Fm-3m MgS(100) on Cmcm BaZnOS(110)
functional: ML-r2SCAN+rVV10 with HSE06 band edges
valence band offset (MgS relative to BaZnOS): -0.66 eV